{"compound": "Zn3CoAlO6", "space_group": "R3m", "method": "ML-DFT (r2SCAN)", "mean lattice thermal conductivity with one isotope of each element at 300 K by the Boltzmann equation in r2SCAN [W/(m K)]": 36}
{"compound": "amorphous Si0.8B0.2O1.358N0.361", "method": "ML-r2SCAN+rVV10", "remark": "a learned potential made the glass", "density [g/cm³]": 2.3}
{"compound": "Si8H8F2N2OSTe", "space_group": "P-1", "method": "ML-r2SCAN+rVV10", "electron effective mass [m_e]": 1.7}
{"compound": "rhombohedral RbLaS2 (0001)/trigonal SiO2 (10-10), coincidence cell 2", "method": "ML-r2SCAN+rVV10", "remark": "this method failed a lab check", "work of separation [J/m²]": 0.4}
{"compound": "C3H8MgN2O6", "space_group": "P2_12_12_1", "system": "T/K = 300", "method": "ML-DFT (r2SCAN)", "isotopically pure lattice thermal conductivity [W/(m K)]": 1.5}
{"compound": "lead platinum sulfide PbPt2S3", "space_group": "I23", "system": "(100) surface plane, from the bulk band edges", "method": "ML-DFT (r2SCAN)", "ionization potential [eV]": 5.1}
{"compound": "interface of SrTi0.75Sn0.25O3 with Y0.5Bi0.5Al0.25Lu0.75O3, pseudomorphic on KTa0.75Sb0.25O3(001)", "method": "an ML model of a dielectric-dependent hybrid + spin-orbit coupling", "remark": "this method failed a lab check", "electron barrier from the first layer into the second [eV]": 1.5}
{"compound": "nickel platinum germanide Ni2PtGe6", "space_group": "Immm", "system": "(101) surface plane", "method": "an ML model of the study of adsorption in HSE06 (starting from r2SCAN's structures)", "adsorption energy of O by HSE06 [eV]": 0.9}
{"compound": "Bi3O4Cl", "space_group": "C2/c", "method": "ML-DFT (r2SCAN)", "hole mass [m_e]": 4}
{"compound": "Mg3Ru2La2", "space_group": "R-3m", "method": "ML-DFT (r2SCAN)", "bulk modulus [GPa]": 58}
{"compound": "Fe (110)–1L-ZrSe2 interface", "method": "ML-r2SCAN+rVV10 with HSE06 band edges", "remark": "this method failed a lab check", "electron barrier [eV]": 0.3}
{"compound": "Sr-Ga compound SrGa2", "space_group": "P6_3/mmc", "system": "(10-12) surface plane", "method": "ML-r2SCAN+rVV10", "surface energy [J/m2]": 0.9}
{"compound": "LaSc3Zn2", "space_group": "P4/mmm", "method": "ML-hybrid DFT (HSE06)", "estimated band gap [eV]": 0.0}
{"compound": "KBeScTe3", "space_group": "Cmcm", "method": "ML-r2SCAN+rVV10", "electron effective mass [m_e]": 0.7}
{"compound": "potassium lithium aluminum phosphide K2LiAlP2", "space_group": "Ibam", "method": "ML-DFT (r2SCAN)", "electronic permittivity by r2SCAN": 5.3}
{"compound": "Sc3ZnGaPd4", "space_group": "R3m", "method": "ML-DFT (r2SCAN)", "plasma frequency [eV]": 3.9}
{"compound": "tin selenide SnSe", "space_group": "Pnma", "system": "Sn on the Se site (SnSe), at the allowed chemical potentials that minimize its formation energy", "method": "ML-r2SCAN+rVV10 with HSE06 band edges", "remark": "further charges may be stable", "formation energy with Fermi level in mid gap [eV]": 1.6}
{"compound": "amorphous Fe67N26Ge7 oxide", "method": "ML-r2SCAN+rVV10", "remark": "a learned potential made the glass", "density [g/cm³]": 4.5}
{"compound": "Ba-Au-Zn compound BaAu10Zn2", "space_group": "Fmmm", "system": "(012) surface plane", "method": "ML-DFT (r2SCAN)", "work function [eV]": 4.2}
{"compound": "(Sm,Te)Ox-inserted amorphous SiO2/HfO2 (inserted cations: 50% Sm, 50% Te)", "method": "ML-DFT (r2SCAN)", "remark": "a learned potential made the glass; this method failed a lab check; the HfO2 is largely crystalline", "threshold shift [V]": -0.53}
{"compound": "bismuth nickel oxide Bi7Ni3O2", "space_group": "P-62m", "system": "(11-21) surface plane", "method": "ML-r2SCAN+rVV10", "surface energy [J/m2]": 0.5}
{"compound": "amorphous Si0.72Al0.28O1.029N0.554", "method": "ML-r2SCAN+rVV10", "remark": "a learned potential made the glass", "density [g/cm³]": 2.8}
{"compound": "Y4MgAl3", "space_group": "P4/mmm", "method": "ML-DFT (r2SCAN)", "estimated band gap [eV]": 0.0}
{"compound": "Cs2Np3PaPbO14", "space_group": "P-1", "system": "F dopant on an O site (FO)", "method": "ML-hybrid DFT (HSE06)", "remark": "further charges may be stable", "transition level above valence band (0/-1) [eV]": 2.6}
{"compound": "Y-Co-Al compound Y3Co4Al4", "space_group": "I-43m", "method": "ML-DFT (r2SCAN)", "estimated band gap [eV]": 0.0}
{"compound": "Co (0001)/Al-terminated Ti3AlC2 (0001) interface", "method": "ML-r2SCAN+rVV10", "remark": "this method failed a lab check", "work of separation [J/m²]": 3.9}
{"compound": "Ca2N–1L-BiOCl interface", "method": "ML-r2SCAN+rVV10 with HSE06 band edges", "remark": "this method failed a lab check", "electron barrier [eV]": -0.4}
{"compound": "LiTiCuRuSe4", "space_group": "I-4", "method": "ML-r2SCAN+rVV10", "shear modulus [GPa]": 16}
{"compound": "SrY2Si3O10", "space_group": "P-1", "system": "Li dopant on a Sr site (LiSr)", "method": "ML-hybrid DFT (HSE06)", "remark": "further charges may be stable", "transition level above valence band (0/-1) [eV]": 1.0}
{"compound": "Re (0001)/LaOCl (001) interface", "method": "ML-r2SCAN+rVV10 with HSE06 band edges", "electron barrier [eV]": 1.7}
{"compound": "Gd-Mg-Os compound GdMg2Os", "space_group": "Cmcm", "method": "ML-r2SCAN+rVV10", "shear modulus [GPa]": 33}
{"compound": "tetragonal CuAl2 (110) contact on rhombohedral Sb2Te2Se (0001)", "method": "ML-r2SCAN+rVV10 with HSE06 band edges", "remark": "this method failed a lab check", "electron barrier [eV]": -0.3}